Properties predicted by machine learning for known or invented materials.

compound & symmetry & method & predicted VBM–CBM gap [eV] \\
\hline
Hf4Zn2In5 & P2/m & ML-DFT (r2SCAN) & 0.00 \\
ordered KMnAlI$_{1.5}$Cl$_{4.5}$ & Immm, #71 & ML-r2SCAN+U & 3.66 \\
Cu$_{12}$As$_4$S$_{13}$ & R3m, #160 & ML-rev-vdW-DF2 & 0.00 \\
Ca3LaTh3Ge6 & P-31c & ML-DFT (r2SCAN) & 0.00 \\